Estimates, from a fitted model

ML-estimated band-gap energy [electronvolts]:
NaTl(PS3)2 is 2.60
potassium gallium disulfide is 3.65
Fe0.119La0.051ZrSe2 (iron lanthanum zirconium selenide) is 0.63
CdDyS2Cl is 2.78
Nd0.3La0.7Ni6BrO7 is 2.90
BiCuZrS3 (bismuth copper zirconium sulfide) is 0.83
CuGa0.77Cr0.23O2 (copper gallium chromium oxide) is 2.68
Ca0.5Mn0.5Cl2 (calcium manganese chloride) is 5.15
Rb3CrC6N6 is 3.75
Tl2HgSnSe4 (thallium mercury tin selenide) is 1.11
InCeSe3 is 1.09
V1.94Rh0.06SO4F4 is 1.90
Ca3As4 (calcium arsenide) is 1.07
K2Tm(IO3)5 is 3.94
Ba1.762Sm0.05H2.618Br is 2.95
Zn0.9Be0.1Te (zinc beryllium telluride) is 2.48
Cu1.95Li0.05ZnSiSe4 is 2.25
Al0.99As0.99Cd0.01Te0.01 is 2.23
BaPb2O5 (barium lead oxide) is 1.90
SrLi2CdP2 is 1.76
Rh0.67S1.2O0.8 is 1.50
Sb1.9Cr0.1Te3 is 0.26
LaC0.5Te1.5 is 0.96
FeP4Zn3Cr is 0.64
RbTaSe2S7 is 1.82
RbLaMo2O8 (rubidium lanthanum molybdenum oxide) is 3.99
RbSnNbS5 (rubidium tin niobium sulfide) is 1.68
Na0.8Ag0.2GaGeS4 is 3.02
CaCuTeF is 2.71
RbCdBP2Se8 is 2.39
Mg0.3Mn0.7GeN2 is 2.70
I2Se is 1.52